compound, theory, remark, refractive index (633 nm)
non-crystalline lanthanum scandium oxynitride (La0.95Sc0.05O0.782N0.479), ML-r²SCAN with HSE06's shift, a learned potential made the glass; this method failed a lab check, 2.398
non-crystalline In0.43Ga0.38Hf0.19Ox, ML-r²SCAN with HSE06's shift, a learned potential made the glass; this method failed a lab check, 2.015
non-crystalline Ta0.41Zr0.36Nb0.23Ox, ML-r²SCAN with HSE06's shift, a learned potential made the glass; this method failed a lab check, 2.155
non-crystalline Ga0.59Sr0.41Ox, ML-r²SCAN with HSE06's shift, a learned potential made the glass; this method failed a lab check, 1.826
non-crystalline silicon zirconium zinc oxynitride (Si0.7Zr0.23Zn0.07O1.734N0.131), ML-r²SCAN with HSE06's shift, a learned potential made the glass; this method failed a lab check, 1.687
non-crystalline La0.6P0.33Ge0.07Ox, ML-r²SCAN with HSE06's shift, a learned potential made the glass; this method failed a lab check, 1.864
amorphous Se60Al40 oxide, ML-r²SCAN with HSE06's shift, a learned potential made the glass; this method failed a lab check, 1.745
amorphous Al50Si25Na14B11 oxide, ML-r²SCAN with HSE06's shift, a learned potential made the glass; this method failed a lab check, 1.545
non-crystalline strontium zirconium oxynitride (Sr0.73Zr0.27O0.508N0.508), ML-r²SCAN with HSE06's shift, a learned potential made the glass; this method failed a lab check, 2.189
non-crystalline NbGeTiOx (Nb:Ge:Ti = 78:14:8), ML-r²SCAN with HSE06's shift, a learned potential made the glass; this method failed a lab check, 2.092
amorphous Ga57Mg21In15Al7 oxide, ML-r²SCAN with HSE06's shift, a learned potential made the glass; this method failed a lab check, 1.867
amorphous Si51Hf43Co6 oxide, ML-r²SCAN with HSE06's shift, a learned potential made the glass; this method failed a lab check, 1.743
amorphous Zr69Al25La6 oxide, ML-r²SCAN with HSE06's shift, a learned potential made the glass; this method failed a lab check, 2.081
amorphous Fe47B46Al7 oxynitride with 23% N, ML-r²SCAN with HSE06's shift, a learned potential made the glass; this method failed a lab check, 1.887
non-crystalline WTiOx (W:Ti = 97:3), ML-r²SCAN with HSE06's shift, a learned potential made the glass; this method failed a lab check, 1.925
non-crystalline silicon tantalum oxynitride (Si0.7Ta0.3O1.12N0.687), ML-r²SCAN with HSE06's shift, a learned potential made the glass; this method failed a lab check, 1.938
amorphous W oxide, ML-r²SCAN with HSE06's shift, a learned potential made the glass; this method failed a lab check, 1.925
amorphous Si62K38 oxide, ML-r²SCAN with HSE06's shift, a learned potential made the glass; this method failed a lab check, 1.481
non-crystalline TeNbPbOx (Te:Nb:Pb = 78:15:7), ML-r²SCAN with HSE06's shift, a learned potential made the glass; this method failed a lab check, 2.207
non-crystalline W0.54In0.29Si0.17Ox, ML-r²SCAN with HSE06's shift, a learned potential made the glass; this method failed a lab check, 1.833
non-crystalline YLaOx (Y:La = 50:50), ML-r²SCAN with HSE06's shift, a learned potential made the glass; this method failed a lab check, 2.032
amorphous Si78Sr22 oxide, ML-r²SCAN with HSE06's shift, a learned potential made the glass; this method failed a lab check, 1.542
amorphous Al55Ti35Si10 oxide, ML-r²SCAN with HSE06's shift, a learned potential made the glass; this method failed a lab check, 1.922
amorphous Nb55C40Bi5 oxide, ML-r²SCAN with HSE06's shift, a learned potential made the glass; this method failed a lab check, 1.957